Estimated by a model fitted to DFT

| Compound | Method | Remark | Work of separation per unit area [J/m^2] |
|---|---|---|---|
| hexagonal C (0001)/tetragonal Ba<sub>2</sub>SnO<sub>4</sub> (001) interface | estimated r2SCAN+rVV10 | this method failed a lab check: work of separation | 0.4 |
| CdI2-type PdTe<sub>2</sub> (0001)/hexagonal CaAgP (10-10) interface | estimated r2SCAN+rVV10 | this method failed a lab check: work of separation | 1.3 |